Q: What does ML-r²SCAN give for a Hf<sub>5</sub>Si<sub>3</sub>/Si (001) Schottky junction?
A: The interface energy E<sub>int</sub> is 1.03 J m⁻².